Estimates, from a fitted model

# ML-estimated band gap E_g [electron volts]; ML-estimated bulk modulus [GPa]; ML-estimated heat of formation [eV/atom]; ML-estimated Debye temperature [K]; ML-estimated rigidity modulus [GPa]
AlVGe0.75Te1.25O8: 3.11 53 -2.1 405 40.8
I4/mmm Sr3Sc2Cu1.7Au0.3S2O5: 2.93 98 -2.7 349 46.1
Se4IAu2Br2: 1.51 20.6 -0.11 130 9.1
Ca4Nb2CuCl2O15: 2.73 68 -2.3 385 31.2
B3.88F0.12C: 2.29 214 -0.19 1381 180
Zn0.45Mn0.55Te: 2.05 40.9 -0.53 189 16.2
P21/c Au2NiMnO6: 1.24 122 -0.9 328 56
Cmce Cl2CuI2Rb2: 1.58 16.4 -1.4 130 6.4